- P-43n Ag3PO4(110) on Cmcm Al2TiO5(010): ML-r2SCAN+rVV10 with HSE06 band edges VBO (Ag3PO4 relative to Al2TiO5) 1.42 eV
- Li8PtO6 (R-3), interstitial Pd: an ML model of the study of a defect (r2SCAN, against HSE06's band edges) (remark: further charges may be stable) defect formation energy at mid-gap under the most favorable growth conditions 5.13 eV
- a-SiO2/a-HfO2 interface with Pa–Ti oxide interlayer (cation ratio 75:25): ML-r2SCAN (remark: a learned potential made the glass; this method failed a lab check; the HfO2 is largely crystalline) gate threshold voltage shift -0.179 V
- Ir4SiS7 (R3): ML-r2SCAN enthalpy of formation -0.53 eV/atom